Task: estimate the ML-r²SCAN+rVV10 result for the (010) face of NaYSiO4 (Pnma).
Answer: VBM depth below vacuum 5.5 eV

Task: estimate the ML-r²SCAN result for the (010) surface of RbC4O4N3H2 (P-1).
Answer: VBM depth below vacuum 6.2 eV

Task: estimate the ML-r²SCAN result for the (21-30) face of Ba3AlN3 (P63/m).
Answer: VBM depth below vacuum 2.0 eV

Q: What does ML-r²SCAN+rVV10 give for the (110) face of Ga2GeSe (I-42d)?
A: The VBM depth below vacuum is 5.1 eV.

Task: estimate the ML-r²SCAN+rVV10 result for the (001) face of MnAsPF12 (P-1).
Answer: VBM depth below vacuum 9.0 eV

Q: What does ML-r²SCAN give for the (110) face of Ag2TmGaTe4 (P2221) (remark: 4f levels left out)?
A: The VBM depth below vacuum is 5.4 eV.

Task: estimate the ML-r²SCAN result for the (010) face of NiFeS4 (P21/c).
Answer: VBM depth below vacuum 4.9 eV

Task: estimate the ML-r²SCAN+rVV10 result for the (110) face of half-Heusler CePdBi.
Answer: VBM depth below vacuum 3.4 eV